A fitted model's guesses for known or invented materials.

ML-DFT (r2SCAN) predicts that the (20-1) facet of Be2Ge3O8 (space group C2, monoclinic) has an ionization potential (IP) of 7.93 eV.

ML-DFT (r2SCAN) predicts that the (10-1) surface of Sr2Cu2PuS5 (space group C2/m) has an ionization potential (IP) of 4.78 eV.

ML-r2SCAN+U gives the (111) surface of KYP2O7 (space group Cmcm) an ionization potential (IP) of 6.22 eV.

ML-r2SCAN+rVV10 gives the (100) surface of Cd5Sc2Se8 (space group I-4m2) an ionization potential (IP) of 6.18 eV.

ML-DFT (r2SCAN) predicts that the (001) facet of Cs3NbO4 (space group I-42m, tetragonal) has an ionization potential (IP) of 4.00 eV.

ML-r2SCAN+rVV10 gives the (001) surface of CaCdSe2 (space group P4/nmm) an ionization potential (IP) of 5.91 eV.

ML-DFT (r2SCAN) predicts that the (310) surface of Sc2VS4(PS4) (space group I-4m2) has an ionization potential (IP) of 6.15 eV.

ML-DFT (r2SCAN) predicts that the (010) surface of LiGaVCN4 (space group Pc) has an ionization potential (IP) of 3.74 eV.

ML-r2SCAN+rVV10 gives the (310) facet of Na3PS4 (space group I-43m, cubic) an ionization potential (IP) of 5.18 eV.

ML-DFT (r2SCAN) predicts that the (100) surface of Sr2SnO4 (space group P42/ncm) has an ionization potential (IP) of 5.67 eV.

ML-DFT (r2SCAN) predicts that the (20-3) surface of Ca3F7 (space group C2/m) has an ionization potential (IP) of 8.48 eV.

ML-r2SCAN+rVV10 predicts that the (010) facet of ClGaS (space group Pmn2_1, orthorhombic) has an ionization potential (IP) of 7.89 eV.

ML-DFT (r2SCAN) gives the (01-12) facet of C5Ca2GaMo2N11 (space group R-3c, rhombohedral) an ionization potential (IP) of 4.73 eV.

ML-r2SCAN+rVV10 gives the (100) facet of AsK (space group P2_1/c, monoclinic) an ionization potential (IP) of 2.28 eV.

ML-DFT (r2SCAN) gives the (130) facet of Ho2Li3O5Rb (space group Cmcm, orthorhombic) (remark: 4f levels left out) an ionization potential (IP) of 3.98 eV.

ML-r2SCAN+rVV10 gives the (100) surface of BaPm2TaSbF18 (space group P4/m) (remark: 4f levels left out) an ionization potential (IP) of 9.84 eV.